amorphous Si0.79Hf0.21O1.15N0.567 by ML-r2SCAN+rVV10 (remark: a learned potential made the glass) => Young's modulus 122 GPa
face-centered cubic platinum, Al in dilute solid solution by ML-r2SCAN => dissolution energy from the elemental solute -3.0 eV
a-P0.6Hf0.4O2.3 in contact with Si by ML-r2SCAN with hybrid band edges (remark: a learned potential made the glass; this method failed a lab check) => electron tunneling barrier 2.8 eV
AgN2Sb (I-42d) by ML-r2SCAN => orientation-averaged linear expansion coefficient α(300 K) 5 ×10⁻⁶ K⁻¹